Estimated by a model fitted to DFT

Si substituting for N with interstitial O as its nearest neighbour in wurtzite GaN was studied in estimated HSE06 (remark: shallow levels aren't counted), where its +3/+1 transition level relative to the CBM (downward) equals 2.29 eV.